Estimated by a model fitted to DFT

## Pd (001)/B-terminated Ta2B (001)
ML-r2SCAN+rVV10 results
remark: this method has passed no lab check, and failed one on pairs that react
work of separation: 4.6 J/m²

## orthorhombic Cu3Al (100)/hexagonal LaZn5 (10-10) stack
ML-r2SCAN+rVV10 results
work of separation: 2.4 J/m²

## tetragonal Ta2Si (101)/hexagonal Sr (10-11) stack
ML-r2SCAN+rVV10 results
work of separation: 1.85 J/m²

## Al (001)/YF3 (001)
ML-r2SCAN+rVV10 results
remark: this method failed a lab check: a work of adhesion's change between two substrates
work of separation: 0.56 J/m²

## tetragonal In (110)/cubic NbN (100) stack
ML-r2SCAN+rVV10 results
work of separation: 1.12 J/m²

## Cmcm SrSn(001) on P-6m2 MoP(10-11)
ML-r2SCAN+rVV10 results
work of separation: 1.8 J/m²

## La (111)/ZrN (001)
ML-r2SCAN+rVV10 results
remark: this method has passed no lab check, and failed one on pairs that react
work of separation: 2.12 J/m²

## CuAu (101)/polar orthorhombic hafnia-type HfO2 (100)
ML-r2SCAN+rVV10 results
remark: this method failed a lab check: a work of adhesion's change between two substrates
work of separation: 0.9 J/m²

## orthorhombic CoB (210)/orthorhombic Bi2GeO5 (100) stack
ML-r2SCAN+rVV10 results
remark: this method failed a lab check: work of separation
work of separation: 1.57 J/m²

## Rh(001) on SrMoO4(001) (scheelite structure)
ML-r2SCAN+rVV10 results
remark: this method failed a lab check: a work of adhesion's change between two substrates
work of separation: 0.97 J/m²

## Pb (111)/C49-type TiSi2 (111)
ML-r2SCAN+rVV10 results
remark: this method has passed no lab check, and failed one on pairs that react
work of separation: 1.14 J/m²

## Rh (001)/KCl (001)
ML-r2SCAN+rVV10 results
remark: this method failed a lab check: a work of adhesion's change between two substrates
work of separation: 0.58 J/m²

## tetragonal TiSb2 (101)/cubic TmMg (110) stack
ML-r2SCAN+rVV10 results
work of separation: 2.32 J/m²

## rhombohedral Ba2NF (10-14)/cubic MgS (100) stack
ML-r2SCAN+rVV10 results
work of separation: 0.69 J/m²

## orthorhombic ZrSi2 (021)/orthorhombic Ni2Si (101) stack
ML-r2SCAN+rVV10 results
work of separation: 3.43 J/m²

## orthorhombic HfSi2 (010)/rhombohedral Bi (01-12) stack
ML-r2SCAN+rVV10 results
work of separation: 1.81 J/m²